Estimates for ideal, clean interfaces

cubic Ar (100) grown on cubic KCl (100) by estimated r2SCAN+rVV10 => work of separation 0.06 J/m²
cubic YZn (110) grown on tetragonal Mo3B2 (201) by estimated r2SCAN+rVV10 => work of separation 3.6 J/m²
R-3m KLaS2(0001) on P63mc CdS(0001)A by estimated r2SCAN+rVV10 => work of separation 0.49 J/m²
cubic BaO (100) grown on trigonal CaMg2Sb2 (0001) by estimated r2SCAN+rVV10 => work of separation 1.09 J/m²